Estimates for ideal, clean interfaces

tetragonal Zr5Te4(110) on top of cubic SiGe(110)
functional: ML-estimated r2SCAN+rVV10
remark: this method failed a lab check: work of separation
ideal work of separation: 1.2 J/m²

tetragonal CoSn2(101) on top of tetragonal BaNb4O6(100)
functional: ML-estimated r2SCAN+rVV10
ideal work of separation: 1.8 J/m²